Surrogate-model predictions

formula	theory	remark	work of separation per unit area [J m⁻²]
TiTe<sub>2</sub>(0001)/BaO(100)	estimated r²SCAN+rVV10	this method failed a lab check: work of separation	0.4
VB(001)/BaTe<sub>2</sub>(101)	estimated r²SCAN+rVV10	this method failed a lab check: work of separation	2
La<sub>2</sub>Sn<sub>2</sub>O<sub>7</sub>(100)/Cs<sub>2</sub>SnCl<sub>6</sub>(100)	estimated r²SCAN+rVV10	-	0.5
Au(100)/LaSe(100)	estimated r²SCAN+rVV10	-	2